Estimates, from a fitted model

# ML-estimated Debye characteristic temperature [K]; ML-estimated bulk modulus K [GPa]; ML-estimated volume per atom [Å³]; ML-estimated formation enthalpy [eV/atom]; ML-estimated CTE [10⁻⁶/K]
Ba₂Pd₂Al | 175 46 27 -0.66 17
B₅As₃ | 623 110 12.5 -0.08 6.0
V0.01Cr0.99Si2 | 799 170 11.9 -0.29 11
Zr4Ge6Rh7 | 392 180 15.7 -0.94 10
Mg₂SiS₄ | 420 60 19.8 -1.37 12
Ba₂Fe₂CuAs₂O₂ | 270 70 18.6 -1.37 14
Ba₀.₉₂Sn₇.₃₁Ni₄Sb₄.₆₉ | 262 80 23 -0.33 14
RbBaLi₂O₂ | 235 32 19.7 -1.85 27